Machine-learning estimates, not calculations

| Formula | Method | Interface separation energy [J/m^2] |
|---|---|---|
| Pt$_2$Si(101) (I4/mmm) on top of CoSn$_2$(110) (I4/mcm) | estimated r²SCAN+rVV10 | 2.1 |